Properties predicted by machine learning for materials that may not exist:

With ML-r2SCAN, we obtain for Sr2Mg11O13 (C2/m) (at 300 K) a median group velocity of heat-carrying phonons of 4.13 km s⁻¹.
Calculations on Mn2GeO4 (Fmm2) with ML-r²SCAN+U shifted to the HSE06 gap yield a birefringence (λ = 589 nm) of 0.031.
Calculations on interstitial S (S_i) in Mg5ZnS6 (C2/m) (in the growth that favours it most) with ML-r²SCAN with HSE06 band edges (remark: further charges may be stable) yield a formation energy in the -1 charge state with the Fermi level at the valence band maximum of 5.88 eV.
Calculations on HfPd6Zn (P4/mmm) with ML-r2SCAN yield an ωp,min of 3.76 eV.